A fitted model's guesses for real and hypothetical materials (not first-principles results)

Crystal & Space group & Theory & Remark & Result \\
\hline
Fe12W17 & I-43m & ML-r2SCAN meta-GGA & - & size of the spin polarisation at Fermi level 8 % \\
Al2BaSe5 & C222_1 & ML-r2SCAN meta-GGA & - & elastic constant (C44) 12 GPa \\
PuIn12Pt3 & Cm & ML-r2SCAN meta-GGA & - & Debye temperature of the mean phonon frequency 185 K \\
non-crystalline In0.47Ta0.37Sn0.09Ge0.07O1.95 & - & ML-r2SCAN+rVV10 & a learned potential made the glass & mean coordination of the cations 5.7 \\
BiCoNaO6W & P2_1 & ML-r2SCAN+U & - & zero point energy 60 meV/atom \\
Ge2Li3Ni4 & P-3m1 & ML-r2SCAN meta-GGA & - & largest spin moment within a sphere 0.3 μB \\
Sr2LuIrO6 & P4mm & ML-r2SCAN meta-GGA & - & unscreened plasma energy of free electrons 1.7 eV \\
Cu4Se7 & C2/m & ML-r2SCAN+U & - & largest spin moment within a sphere 0.4 μB \\